# Learned estimates of DFT results for materials that may not exist

[ML-r2SCAN+rVV10] K₂Y₆AgF₂₁ [#166], 300 K: lattice thermal conductivity = 1.75 W/(m K)
[ML-r2SCAN+U] K4Pu2Fe7AgO20 [P-1], at 300 K: lattice thermal conductivity = 2.31 W/(m K)
[ML-DFT (r2SCAN)] Al2ZrO5 [Cmc21], at 300 K: lattice thermal conductivity = 6.6 W/(m K)
[ML-DFT (r2SCAN)] RbNaLaMoO5 [P4/nmm], at 300 K: lattice thermal conductivity = 2.70 W/(m K)
[ML-r2SCAN+U+rVV10] MnCr₂O₈ [#147], 300 K: lattice thermal conductivity = 5.3 W/(m K)
[ML-r2SCAN+U] Pb₂MnO₄ [#139], 300 K: lattice thermal conductivity = 3.53 W/(m K)
[ML-r2SCAN+U] AgNi₂AsO₆ [#146], 300 K: lattice thermal conductivity = 9.4 W/(m K)
[ML-DFT (r2SCAN)] nickel gallate (NiGa₂O₄) [#74], 300 K: lattice thermal conductivity = 37 W/(m K)
[ML-r2SCAN+U] SrCrB₃O₇ [#67], 300 K: lattice thermal conductivity = 12.8 W/(m K)
[ML-DFT (r2SCAN)] LaY₃Sc₄O₁₂ [#6], 300 K: lattice thermal conductivity = 3.13 W/(m K)
[ML-DFT (r2SCAN)] LaCuW₂O₈ [#13], 300 K: lattice thermal conductivity = 1.43 W/(m K)
[ML-r2SCAN+rVV10] In₃AlSb₄ [#121], 300 K: lattice thermal conductivity = 11.8 W/(m K)